compound & functional & remark & n-type SBH [eV] \\
\hline
HfGe2–ZnO(0001) interface & ML-r²SCAN with HSE06 band edges & this method failed a lab check & -0.90 \\